Machine-learning estimates, not calculations

When vacancy-assisted diffusion of substitutional Sn on C sites in 3C-SiC in F-43m (singly positive) is calculated with ML-predicted hybrid DFT (HSE06), the migration barrier is 6.71 eV.